Surrogate-model predictions

At the ML-r²SCAN+rVV10 level, Bi(0001) on TiAl-ended Ti3AlC(111) (antiperovskite structure) (remark: this method has passed no lab check, and failed one on pairs that react) shows an interfacial cleavage energy of 1.45 J/m².
According to ML-r²SCAN+rVV10, Im-3m W(110) on P6/mmm YGa2(10-11) has a work of separation (WoS) of 3.4 J/m².
According to ML-r²SCAN+rVV10, R3̄m RbErS₂(101̄4) with an I4̄3d Sc₄C₃(110) overlayer has a work of separation (WoS) of 1.28 J/m².
According to ML-r²SCAN+rVV10, Pnnm CuSe2(101) on F-43m CdSe(110) (remark: this method failed a lab check: work of separation) has a work of separation (WoS) of 0.37 J/m².
At the ML-r²SCAN+rVV10 level, Immm Sr₂PdO₃(001) with a Pmmn Cu₃Al(001) overlayer (remark: this method failed a lab check: work of separation) shows a work of separation (WoS) of 1.67 J/m².
At the ML-r²SCAN+rVV10 level, P4₁2₁2 SiO₂(101) with a Fd3̄m ScNi₂(111) overlayer (remark: this method failed a lab check: work of separation) shows a work of separation (WoS) of 3.52 J/m².
At the ML-r²SCAN+rVV10 level, the Sr-terminated SrZrO₃(010)/Cu(111) interface (remark: this method failed a lab check: a work of adhesion's change between two substrates) shows an interfacial cleavage energy of 1.17 J/m².
At the ML-r²SCAN+rVV10 level, Cmcm CaPtO₃(010) with a P4₂/nmc HfO₂(100) overlayer shows a work of separation (WoS) of 1.23 J/m².